Crystal, Space group, Method, Drude plasma frequency [eV]
Gd4Cu34B6W9C, C2, ML-r2SCAN, 2.3